ML-r²SCAN gives In and Co on each other's sites in Sr11Co4In9 (Cmmm) (charge: 0) an antisite pair formation energy (nearby sites) of 0.74 eV.